* In0.875Ga0.125As0.8125P0.1875/In0.5625Ga0.4375P0.5625Sb0.4375 on AlAs(001): ML-HSE06 with spin–orbit coupling (remark: this method failed a lab check) E$_{c}$(In$_{0.5625}$Ga$_{0.4375}$P$_{0.5625}$Sb$_{0.4375}$) - E$_{c}$(In$_{0.875}$Ga$_{0.125}$As$_{0.8125}$P$_{0.1875}$) 0.6 eV
* Al0.6875Ga0.3125N/In0.125Al0.875N on GaN(0001): ML-HSE06 with spin–orbit coupling (remark: this method failed a lab check) E$_{c}$(In$_{0.125}$Al$_{0.875}$N) - E$_{c}$(Al$_{0.6875}$Ga$_{0.3125}$N) -0.2 eV
* GaSb$_{0.875}$As$_{0.125}$–In$_{0.3125}$Al$_{0.5625}$Ga$_{0.125}$P$_{0.625}$Sb$_{0.375}$ heterointerface, coherently strained to (001)-oriented In$_{0.375}$Ga$_{0.625}$As: ML-HSE06 with spin–orbit coupling (remark: this method failed a lab check) E$_{c}$(In$_{0.3125}$Al$_{0.5625}$Ga$_{0.125}$P$_{0.625}$Sb$_{0.375}$) - E$_{c}$(GaAs$_{0.125}$Sb$_{0.875}$) 0.0 eV
* In0.25Ga0.75As/In0.125Ga0.875As on GaAs(001): ML-HSE06 with spin–orbit coupling (remark: this method failed a lab check) E$_{c}$(In$_{0.125}$Ga$_{0.875}$As) - E$_{c}$(In$_{0.25}$Ga$_{0.75}$As) 0.1 eV
* GaN–Zn$_{0.8125}$Mg$_{0.1875}$O heterointerface, coherently strained to (10−10)-oriented AlN: ML-HSE06 with spin–orbit coupling (remark: this method failed a lab check) E$_{c}$(Mg$_{0.1875}$Zn$_{0.8125}$O) - E$_{c}$(GaN) -0.2 eV
* Cd$_{0.3125}$Zn$_{0.6875}$Se–Zn$_{0.8125}$Cd$_{0.1875}$Se$_{0.5625}$Te$_{0.4375}$ heterointerface, coherently strained to (001)-oriented Zn$_{0.5625}$Cd$_{0.4375}$Se$_{0.75}$Te$_{0.25}$: ML-HSE06 with spin–orbit coupling (remark: this method failed a lab check) E$_{c}$(Zn$_{0.8125}$Cd$_{0.1875}$Se$_{0.5625}$Te$_{0.4375}$) - E$_{c}$(Zn$_{0.6875}$Cd$_{0.3125}$Se) 0.4 eV
* Ga$_{0.6875}$In$_{0.3125}$P–GaP heterointerface, coherently strained to (001)-oriented GaAs: ML-HSE06 with spin–orbit coupling (remark: this method failed a lab check) E$_{c}$(GaP) - E$_{c}$(In$_{0.3125}$Ga$_{0.6875}$P) -0.2 eV
* In$_{0.375}$Al$_{0.4375}$Ga$_{0.1875}$As–Ga$_{0.5625}$Al$_{0.4375}$As heterointerface, coherently strained to (001)-oriented GaAs$_{0.3125}$P$_{0.6875}$: ML-HSE06 with spin–orbit coupling (remark: this method failed a lab check) E$_{c}$(Al$_{0.4375}$Ga$_{0.5625}$As) - E$_{c}$(In$_{0.375}$Al$_{0.4375}$Ga$_{0.1875}$As) 0.2 eV
* In$_{0.125}$Al$_{0.8125}$Ga$_{0.0625}$As$_{0.875}$Sb$_{0.125}$–In$_{0.125}$Al$_{0.875}$As$_{0.5}$Sb$_{0.5}$ heterointerface, coherently strained to (001)-oriented GaSb: ML-HSE06 with spin–orbit coupling (remark: this method failed a lab check) E$_{c}$(In$_{0.125}$Al$_{0.875}$As$_{0.5}$Sb$_{0.5}$) - E$_{c}$(In$_{0.125}$Al$_{0.8125}$Ga$_{0.0625}$As$_{0.875}$Sb$_{0.125}$) 0.3 eV
* GaAs–Al$_{0.625}$In$_{0.375}$As heterointerface, coherently strained to (001)-oriented GaAs: ML-HSE06 with spin–orbit coupling (remark: this method failed a lab check) E$_{c}$(In$_{0.375}$Al$_{0.625}$As) - E$_{c}$(GaAs) 0.2 eV
* Ga$_{0.125}$In$_{0.875}$As–Al$_{0.4375}$In$_{0.5625}$As heterointerface, coherently strained to (110)-oriented InSb: ML-HSE06 with spin–orbit coupling (remark: this method failed a lab check) E$_{c}$(In$_{0.5625}$Al$_{0.4375}$As) - E$_{c}$(In$_{0.875}$Ga$_{0.125}$As) 0.4 eV
* Al0.75Ga0.25P0.625Sb0.375/GaAs on GaAs(001): ML-HSE06 with spin–orbit coupling (remark: this method failed a lab check) E$_{c}$(GaAs) - E$_{c}$(Al$_{0.75}$Ga$_{0.25}$P$_{0.625}$Sb$_{0.375}$) -0.1 eV
* GaSb/In0.0625Al0.4375Ga0.5Sb on In0.75Al0.25As(001): ML-HSE06 with spin–orbit coupling (remark: this method failed a lab check) E$_{c}$(In$_{0.0625}$Al$_{0.4375}$Ga$_{0.5}$Sb) - E$_{c}$(GaSb) 0.2 eV
* In$_{0.25}$Ga$_{0.75}$As$_{0.25}$P$_{0.75}$–Al$_{0.5}$Ga$_{0.5}$As$_{0.0625}$P$_{0.9375}$ heterointerface, coherently strained to (110)-oriented GaP: ML-HSE06 with spin–orbit coupling (remark: this method failed a lab check) E$_{c}$(Al$_{0.5}$Ga$_{0.5}$As$_{0.0625}$P$_{0.9375}$) - E$_{c}$(In$_{0.25}$Ga$_{0.75}$As$_{0.25}$P$_{0.75}$) 0.0 eV
* In0.1875Ga0.8125As0.375P0.625/In0.1875Ga0.8125As0.5P0.5 on GaAs(110): ML-HSE06 with spin–orbit coupling (remark: this method failed a lab check) E$_{c}$(In$_{0.1875}$Ga$_{0.8125}$As$_{0.5}$P$_{0.5}$) - E$_{c}$(In$_{0.1875}$Ga$_{0.8125}$As$_{0.375}$P$_{0.625}$) 0.0 eV
* Al$_{0.875}$In$_{0.125}$As–AlAs heterointerface, coherently strained to (001)-oriented InP: ML-HSE06 with spin–orbit coupling (remark: this method failed a lab check) E$_{c}$(AlAs) - E$_{c}$(In$_{0.125}$Al$_{0.875}$As) -0.1 eV
* Mg$_{0.4375}$Hg$_{0.5625}$S–Zn$_{0.8125}$Hg$_{0.1875}$Te heterointerface, coherently strained to (001)-oriented InAs$_{0.8125}$Sb$_{0.1875}$: ML-HSE06 with spin–orbit coupling (remark: this method failed a lab check) E$_{c}$(Hg$_{0.1875}$Zn$_{0.8125}$Te) - E$_{c}$(Hg$_{0.5625}$Mg$_{0.4375}$S) 1.0 eV
* Hg0.0625Zn0.9375S0.375Te0.625/CdS on InP(001): ML-HSE06 with spin–orbit coupling (remark: this method failed a lab check) E$_{c}$(CdS) - E$_{c}$(Hg$_{0.0625}$Zn$_{0.9375}$S$_{0.375}$Te$_{0.625}$) -0.8 eV
* Ga$_{0.9375}$In$_{0.0625}$Sb–Ga$_{0.625}$Al$_{0.375}$Sb heterointerface, coherently strained to (110)-oriented InP: ML-HSE06 with spin–orbit coupling (remark: this method failed a lab check) E$_{c}$(Al$_{0.375}$Ga$_{0.625}$Sb) - E$_{c}$(In$_{0.0625}$Ga$_{0.9375}$Sb) 0.1 eV
* Ga$_{0.3125}$In$_{0.6875}$As–AlSb heterointerface, coherently strained to (001)-oriented InP: ML-HSE06 with spin–orbit coupling (remark: this method failed a lab check) E$_{c}$(AlSb) - E$_{c}$(In$_{0.6875}$Ga$_{0.3125}$As) 1.0 eV
* ZnSe–Sn$_{0.125}$Ge$_{0.875}$ heterointerface, coherently strained to (001)-oriented Si$_{0.5}$Ge$_{0.5}$: ML-HSE06 with spin–orbit coupling (remark: this method failed a lab check) E$_{c}$(Ge$_{0.875}$Sn$_{0.125}$) - E$_{c}$(ZnSe) -0.1 eV
* Ga$_{0.25}$Al$_{0.75}$Sb–In$_{0.5625}$Al$_{0.1875}$Ga$_{0.25}$As$_{0.8125}$P$_{0.1875}$ heterointerface, coherently strained to (001)-oriented InP: ML-HSE06 with spin–orbit coupling (remark: this method failed a lab check) E$_{c}$(In$_{0.5625}$Al$_{0.1875}$Ga$_{0.25}$As$_{0.8125}$P$_{0.1875}$) - E$_{c}$(Al$_{0.75}$Ga$_{0.25}$Sb) -0.6 eV
* Hg0.3125Cd0.6875S/GaSb on AlAs0.75Sb0.25(001): ML-HSE06 with spin–orbit coupling (remark: this method failed a lab check) E$_{c}$(GaSb) - E$_{c}$(Hg$_{0.3125}$Cd$_{0.6875}$S) 1.0 eV